Machine-learning estimates, not calculations

C2/m Sr2Ru3O10(10-1) on P4/mmm CuAu(001) was studied in ML-estimated r²SCAN+rVV10, where its work of separation W$_{sep}$ equals 2.5 J/m2.
R-3m Ba3As2O8(0001) on Fm-3m PbS(100) was studied in ML-estimated r²SCAN+rVV10, where its work of separation W$_{sep}$ equals 0.4 J/m2.
Y$_5$Si$_3$ (10$\bar{1}$0) deposited on CuAl$_2$ (110) was studied in ML-estimated r²SCAN+rVV10, where its work of separation W$_{sep}$ equals 2.5 J/m2.
Cu$_3$Au (111) deposited on In (101) was studied in ML-estimated r²SCAN+rVV10, where its work of separation W$_{sep}$ equals 1.8 J/m2.
Within ML-estimated r²SCAN+rVV10, Na(110) on VB(101) (CrB structure) (remark: this method has passed no lab check, and failed one on pairs that react) is found to have a work of separation W$_{sep}$ of 1.4 J/m2.
Within ML-estimated r²SCAN+rVV10, Y (0001) bonded to Ta-ended TaN (10$\bar{1}$2) (tungsten carbide type) (remark: this method has passed no lab check, and failed one on pairs that react) is found to have a work of separation W$_{sep}$ of 2.8 J/m2.
Within ML-estimated r²SCAN+rVV10, Mg (0001) bonded to anti-CdI2-structured Nb$_2$C (01$\bar{1}$2) (remark: this method has passed no lab check, and failed one on pairs that react) is found to have a work of separation W$_{sep}$ of 2.3 J/m2.
TiTc (110) deposited on K$_2$S (110) was studied in ML-estimated r²SCAN+rVV10 (remark: this method failed a lab check: work of separation), where its work of separation W$_{sep}$ equals 1 J/m2.
Within ML-estimated r²SCAN+rVV10, BaNbO$_3$ (100) deposited on LaH$_2$ (111) is found to have a work of separation W$_{sep}$ of 1.5 J/m2.
Within ML-estimated r²SCAN+rVV10, YSi (111) deposited on Pd$_2$Ge (10$\bar{1}$0) is found to have a work of separation W$_{sep}$ of 2.8 J/m2.
CuPN$_2$ (110) deposited on Mg$_3$Nb$_6$O$_{11}$ (10$\bar{1}$0) was studied in ML-estimated r²SCAN+rVV10, where its work of separation W$_{sep}$ equals 2.8 J/m2.
TiSi$_2$ (021) [Cmcm] deposited on FeNi$_3$ (110) was studied in ML-estimated r²SCAN+rVV10, where its work of separation W$_{sep}$ equals 4.3 J/m2.
LaH$_2$ (111) deposited on AlB$_2$ (0001) was studied in ML-estimated r²SCAN+rVV10, where its work of separation W$_{sep}$ equals 2.8 J/m2.
PtTe$_2$ (0001) deposited on DyH$_2$ (111) was studied in ML-estimated r²SCAN+rVV10, where its work of separation W$_{sep}$ equals 1.2 J/m2.
Within ML-estimated r²SCAN+rVV10, RbNdSe$_2$ (10$\bar{1}$4) deposited on RuSb$_2$ (110) is found to have a work of separation W$_{sep}$ of 0.5 J/m2.
Ni$_2$B (110) deposited on BaSiF$_6$ (11$\bar{2}$0) was studied in ML-estimated r²SCAN+rVV10 (remark: this method failed a lab check: work of separation), where its work of separation W$_{sep}$ equals 0.5 J/m2.
Be (10$\bar{1}$0) deposited on Pt (100) was studied in ML-estimated r²SCAN+rVV10, where its work of separation W$_{sep}$ equals 5.4 J/m2.
Within ML-estimated r²SCAN+rVV10, Fd-3m Ge(100) on Pa-3 ZnSe2(100) is found to have a work of separation W$_{sep}$ of 1.1 J/m2.
Pmmn Cu3Sn(001) on P63mc InN(11-20) was studied in ML-estimated r²SCAN+rVV10 (remark: this method failed a lab check: work of separation), where its work of separation W$_{sep}$ equals 1.5 J/m2.
P6/mmm NdGa2(10-11) on Fm-3m Pd(111) was studied in ML-estimated r²SCAN+rVV10, where its work of separation W$_{sep}$ equals 3.7 J/m2.
Within ML-estimated r²SCAN+rVV10, 1T'-MoTe$_2$ (001) deposited on Ti$_5$Se$_4$ (100) is found to have a work of separation W$_{sep}$ of 0.4 J/m2.
Within ML-estimated r²SCAN+rVV10, Ce (001) bonded to lithium niobate-structured LiTaO$_3$ (10$\bar{1}$0) (remark: this method failed a lab check: a work of adhesion's change between two substrates) is found to have a work of separation W$_{sep}$ of 1.8 J/m2.
Within ML-estimated r²SCAN+rVV10, Cr (110) deposited on Au (111) is found to have a work of separation W$_{sep}$ of 3.5 J/m2.
Within ML-estimated r²SCAN+rVV10, Ta$_3$AlC$_2$ (0001) deposited on GaAs (111)B (remark: this method failed a lab check: work of separation) is found to have a work of separation W$_{sep}$ of 3.5 J/m2.
NdOCl (001) deposited on rhombohedral Al$_2$O$_3$ (0001) was studied in ML-estimated r²SCAN+rVV10, where its work of separation W$_{sep}$ equals 0.6 J/m2.
TaB (010) deposited on Th$_3$N$_4$ (0001) was studied in ML-estimated r²SCAN+rVV10 (remark: this method failed a lab check: work of separation), where its work of separation W$_{sep}$ equals 3.5 J/m2.
Within ML-estimated r²SCAN+rVV10, FePt (100) deposited on NaCl (100) (remark: this method failed a lab check: work of separation) is found to have a work of separation W$_{sep}$ of 0.6 J/m2.
FePt (100) deposited on In (001) was studied in ML-estimated r²SCAN+rVV10, where its work of separation W$_{sep}$ equals 2.9 J/m2.
Within ML-estimated r²SCAN+rVV10, Pm-3m MgAu(100) on Pmc21 AlInN2(110) [wurtzite (10-10)] (remark: this method failed a lab check: work of separation) is found to have a work of separation W$_{sep}$ of 2 J/m2.
W (110) bonded to W5Si3-structured Mo$_5$Si$_3$ (101) was studied in ML-estimated r²SCAN+rVV10 (remark: this method has passed no lab check, and failed one on pairs that react), where its work of separation W$_{sep}$ equals 5 J/m2.
Within ML-estimated r²SCAN+rVV10, Pb (111) deposited on Sr$_3$SnO (100) is found to have a work of separation W$_{sep}$ of 1.2 J/m2.
Within ML-estimated r²SCAN+rVV10, TiO$_2$ (101) [P4$_2$/mnm] deposited on Pr$_2$O$_2$S (0001) is found to have a work of separation W$_{sep}$ of 1.3 J/m2.